The following values are all machine-learning estimates of the named functional's results, rather than calculations or measurements. Some random noise has been added.

Within the ML-predicted HSE06 approximation, the pair binding strength (energy by which the neutral pair lies below its separate neutral constituents) for the P-on-O substitution with a single C atom replacing O as its nearest neighbour in rutile GeO2 takes the value 2.8 eV.
At the ML-predicted HSE06 level, the complex binding energy (sum of the two neutral formation energies minus that of the neutral pair) for substitutional Sb on the P site in the first coordination shell of Sb on the P sublattice in GaP (F-43m) is 0.0 eV.
Entry for one Si atom in place of a host O atom adjacent to the In_Ga substitutional defect in Ga2O3 (C2/m): ML-predicted HSE06 binding energy (cost of moving the two defects far apart, all species neutral) = 0.05 eV.
Estimated binding energy (cost of moving the two defects far apart, all species neutral) for In2O3 containing the Al_i defect and one N atom in place of a host O atom as nearest neighbours (ML-predicted HSE06): about 3.3 eV.
With ML-predicted HSE06, the pair binding energy (energy of the isolated neutral defects minus that of the neutral pair) for an adsorbed N atom with an extra C atom on the monolayer as its nearest neighbour in monolayer MoSe2 is 2.03 eV.
In this work, the binding energy (cost of moving the two defects far apart, all species neutral) for the vanadium interstitial and the Te_S substitutional defect in adjacent positions in the zinc-blende ZnS lattice at the ML-predicted HSE06 level is 0.4 eV.
This section concerns a single Cr interstitial adjacent to Sb substituting for Si in SiC (P63mc), whose neutral complex binding energy in ML-predicted HSE06 is 0.6 eV.
ML-predicted HSE06 puts the association energy (energy released on pairing, with all species neutral) for one Sc atom in an interstitial position directly beside a single H atom replacing O in rutile GeO2 at 1.2 eV.
The binding energy (energy released when two neutral defects form a neutral pair) obtained with ML-predicted HSE06 for C substituting for La directly beside a single Cl interstitial in hexagonal La2O3 is about 3.5 eV.
For reference, the ML-predicted HSE06 neutral-state binding energy for SrTiO3 (I4/mcm) with a single C atom replacing O sitting right next to the Pd-on-Sr substitution is about 2.92 eV.
Note that the ML-predicted HSE06 pair binding strength (energy by which the neutral pair lies below its separate neutral constituents) for the first-neighbour pair formed by In on the Ti sublattice and Ga substituting for Ti in rutile TiO2 is 0.6 eV.
Next is the nearest-neighbour pair of Se on the O sublattice and the Na-on-N substitution in orthorhombic Si2N2O, where ML-predicted HSE06 puts the neutral binding energy (referenced to the two isolated neutral defects, positive if pairing is favoured) at 0.3 eV.
Here the pair binding strength (energy by which the neutral pair lies below its separate neutral constituents) for the Pt_Mo substitutional defect adjacent to a vacancy on the S sublattice in MoS2 (P63/mmc) is given by ML-predicted HSE06 as 1.8 eV.
Method: ML-predicted HSE06; property: pair binding strength (energy by which the neutral pair lies below its separate neutral constituents); structure: zinc-blende GaP containing a single Cl interstitial and substitutional Bi on the P site as nearest neighbours; value: 0.6 eV.
We consider a single S interstitial next to N on the O sublattice in Al2O3 (C2/m), for which the ML-predicted HSE06 pair binding energy (neutral charge states, negative if unbound) is 1.79 eV.
In the case of the nearest-neighbour pair of one S atom in place of a host P atom and one C atom in an interstitial position in InP (remark: all defects neutral), the binding energy from ML-predicted HSE06 is 1.2 eV.
